# Approximate values from a learned model for known or invented materials

Al vacancy (V_Al) diffusion in Zr4Al2C [Cmcm, No. 63] (path: the easiest) was studied in ML-r2SCAN on a learned potential's paths, where its migration energy ΔEm equals 1.23 eV.
O vacancy (V_O) diffusion in infinite-layer CaCuO2 (path: the easiest) was studied in ML-r2SCAN on a learned potential's paths, where its migration energy ΔEm equals 0.94 eV.